monoclinic PbSe2O5 in P2_1/c, no. 14, point defect P_Se by ML-r2SCAN+rVV10, against HSE06's band edges → defect's deepest level, from the nearer band edge 1.7 eV